Machine-learning estimates, not calculations

R-3m Bi4Se3(0001)/Pm-3m K3OI(110) / ML-predicted r2SCAN+rVV10 (remark: this method failed a lab check: work of separation) / separation work: 0.3 J m⁻²
Fm-3m ThGe(100) on Fm-3m NaBr(100) / ML-predicted r2SCAN+rVV10 (remark: this method failed a lab check: work of separation) / separation work: 0.8 J m⁻²
Fm-3m CoSi2(110)/Pnma CaTiO3(001) / ML-predicted r2SCAN+rVV10 (remark: this method failed a lab check: work of separation) / separation work: 1.8 J m⁻²
Pbam Ti9Se2(010)/Pm-3m YAg(110) / ML-predicted r2SCAN+rVV10 / separation work: 2 J m⁻²
Y2O3(110)–CuAu(101) interface / ML-predicted r2SCAN+rVV10 (remark: this method failed a lab check: a work of adhesion's change between two substrates) / ideal work of separation (W_sep): 1 J m⁻²
Pm-3m YPt3(100)/I-42d MgGeP2(001) / ML-predicted r2SCAN+rVV10 (remark: this method failed a lab check: work of separation) / separation work: 3.7 J m⁻²
Pm-3m TiTc(100) on F-43m TbNiSb(110) / ML-predicted r2SCAN+rVV10 (remark: this method failed a lab check: work of separation) / separation work: 3.4 J m⁻²
P63/mmc Nb2AlC(0001) on Fm-3m Co2FeAl(100) / ML-predicted r2SCAN+rVV10 / separation work: 5 J m⁻²
Fd-3m LaRh2(111)/Pm-3m CuAu3(111) / ML-predicted r2SCAN+rVV10 / separation work: 2.8 J m⁻²
O-terminated PdCoO2(0001)–Cu(111) interface / ML-predicted r2SCAN+rVV10 (remark: this method has passed no lab check, and failed one on pairs that react) / ideal work of separation (W_sep): 3 J m⁻²
Pm-3m VIr3(110)/Fd-3m ZrW2(110) / ML-predicted r2SCAN+rVV10 / separation work: 6.9 J m⁻²
TiSi(210)–Ag(001) interface / ML-predicted r2SCAN+rVV10 (remark: this method has passed no lab check, and failed one on pairs that react) / ideal work of separation (W_sep): 2.1 J m⁻²